Surrogate-model predictions

Within ML-predicted r2SCAN, F(Te) diffusing via V(Te), q = +2 in ZnTe (zinc-blende) is found to have an activation energy for migration of 1.68 eV. Within estimated r2SCAN, Fe on the C site paired with a C vacancy, q = +3 in 3C-SiC is found to have a hopping barrier for long-range diffusion of 5.21 eV.